Surrogate-model predictions

* AlN (aluminium nitride), As$_\text{N}$–Ta$_\text{Al}$ complex: surrogate HSE (remark: shallow levels aren't counted) E(0/−) - E$_{VBM}$ 5.32 eV